Estimates for ideal, clean interfaces

Formula	Functional	Remark	Ideal work of separation [J/m²]
Pd(111) on Ti-ended Ti2GaC(0001) (211 MAX structure)	ML-estimated r²SCAN+rVV10	this method has passed no lab check, and failed one on pairs that react	5.5
orthorhombic VB(111)/cubic Laves phase YRh2(100)	ML-estimated r²SCAN+rVV10	-	4
rhombohedral IrF3(10-11)/cubic BaTe(100)	ML-estimated r²SCAN+rVV10	-	1.4
orthorhombic PtGe(001)/orthorhombic LaRh(001)	ML-estimated r²SCAN+rVV10	-	2.6